Estimates, from a fitted model

ML-estimated high-frequency permittivity:
Tb4TeW2O14, 4.4
monoclinic Gd2SiO5 (P21/c), 3.6
ZrH4Br2N2, 3.6
IF3, 2.9
KY2F7, 2.1
AuAs3, 21
Al2SnGeTeSe, 10
NaGaSeO4, 2.9
PbZr0.41Ti0.59O3, 5.8
BaCd3Ge4O12, 3.4
Cu2ZnSnS0.58Se3.42, 9
Cs2Sn4RuI3Br10, 4.5
ScBr3, 3.8
Gd2TlCrTe5, 13
TlP, 15
orthorhombic AuCoPtSe4 (Imma), 17